Surrogate-model predictions

Crystal  System  Method  Binding energy (positive if they attract) (Ba_Hf(-1) + Be_Hf(-2) → Ba_Hf–Be_Hf(-3)) [eV]
monoclinic HfO2  Ba on Hf's site next to Be on Hf's site  surrogate HSE06  1.46